Machine-learning estimates, not calculations

[estimated HSE] β-trisilicon tetranitride, Ca–C defect pair (Ca_Si–C_N) (remark: shallow levels aren't counted): double donor level (+2/+1) above E_v = 0.76 eV
[ML-predicted HSE] diamond cubic elemental silicon (Fd-3m, cubic), Co–Te defect pair (Co_i–Te_Si) (remark: shallow levels aren't counted): triple donor level (+3/+2) above E_v = 0.13 eV
[estimated HSE] anatase titanium(IV) oxide (I41/amd, tetragonal), Si–As defect pair (Si_Ti–As_O) (remark: shallow levels aren't counted): transition level (+5/+3) above E_v = 2.35 eV
[ML-HSE] c-boron nitride, Si–Nb defect pair (Si_N–Nb_B) (remark: shallow levels aren't counted): double donor level (+2/+1) above E_v = 0.77 eV
[ML-estimated HSE] ordered Hf0.5Zr0.5O2 (Pc, monoclinic), Si–N defect pair (Si_Zr–N_O), modeled as an ordered alloy (remark: shallow levels aren't counted): triple donor level (+3/+2) above E_v = 2.14 eV
[ML-estimated HSE] zircon-type hafnium(IV) silicate, vacancy–Br defect pair (Va_Hf–Br_O) (remark: shallow levels aren't counted): double donor level (+2/+1) above E_v = 0.69 eV
[surrogate HSE] bixbyite diindium trioxide, Zn–Ni defect pair (Zn_In–Ni_In) (remark: shallow levels aren't counted): acceptor level (0/-1) above E_v = 1.35 eV
[surrogate HSE] ZB gallium monoarsenide, Sb–S defect pair (Sb_Ga–S_As) (remark: shallow levels aren't counted): double donor level (+2/+1) above E_v = 0.74 eV
[ML-HSE] beta-gallium sesquioxide, K–Mg defect pair (K_i–Mg_Ga) (remark: shallow levels aren't counted): donor level (+1/0) above E_v = 0.46 eV
[ML-estimated HSE] 2H-tungsten(IV) selenide, Be–O defect pair (Be_i–O_Se) (remark: shallow levels aren't counted): double donor level (+2/+1) above E_v = 0.89 eV
[ML-HSE] rutile germanium(IV) oxide (P42/mnm, tetragonal), Y–Ga defect pair (Y_Ge–Ga_Ge) (remark: shallow levels aren't counted): double acceptor level (-1/-2) above E_v = 1.27 eV
[ML-predicted HSE] alpha-calcium difluoride, S–La defect pair (S_F–La_Ca) (remark: shallow levels aren't counted): transition level (+4/+2) above E_v = 1.96 eV
[estimated HSE] monoclinic hafnium(IV) oxide (P21/c, monoclinic), Ni–C defect pair (Ni_i–C_i) (remark: shallow levels aren't counted): transition level (+4/+2) above E_v = 2.69 eV
[ML-HSE] wurtzite ZnO (P63mc), Ga on Zn's site next to interstitial C (remark: shallow levels aren't counted): triple donor level (+3/+2) above E_v = 0.53 eV
[ML-predicted HSE] wurtzite gallium mononitride, F–C defect pair (F_N–C_N) (remark: shallow levels aren't counted): transition level (+1/-1) above E_v = 3.03 eV
[estimated HSE] rock-salt magnesium monoxide, Cr–C defect pair (Cr_i–C_i) (remark: shallow levels aren't counted): donor level (+1/0) above E_v = 4.06 eV
[ML-HSE] theta-aluminum(III) oxide, C–Be defect pair (C_i–Be_i) (remark: shallow levels aren't counted): transition level (0/-2) above E_v = 6.3 eV
[ML-HSE] wurtzite aluminium nitride (P63mc, hexagonal), N–Si defect pair (N_i–Si_N) (remark: shallow levels aren't counted): transition level (-2/-4) above E_v = 5.47 eV
[ML-estimated HSE] Si2N2O (Cmc21), Al on Si's site next to Ge on Si's site (remark: shallow levels aren't counted): acceptor level (0/-1) above E_v = 0.84 eV
[ML-HSE] rutile tin(IV) oxide (P42/mnm, tetragonal), Li–Ge defect pair (Li_Sn–Ge_Sn) (remark: shallow levels aren't counted): double acceptor level (-1/-2) above E_v = 1.45 eV
[ML-predicted HSE] diamond-cubic germanium (Fd-3m, cubic), single vacancy adjacent to a substitutional vanadium impurity (remark: shallow levels aren't counted): acceptor level (0/-1) above E_v = 0.09 eV
[ML-estimated HSE] ZrSiO4 (I41/amd), B on Si's site next to interstitial N (remark: shallow levels aren't counted): donor level (+1/0) above E_v = 2.74 eV
[ML-predicted HSE] 2H-moly disulfide, Ni–Mg defect pair (Ni_i–Mg_Mo) (remark: shallow levels aren't counted): double acceptor level (-1/-2) above E_v = 0.78 eV
[ML-predicted HSE] zinc-blende ZnS (F-43m), interstitial H next to interstitial Li (remark: shallow levels aren't counted): transition level (+2/0) above E_v = 1.53 eV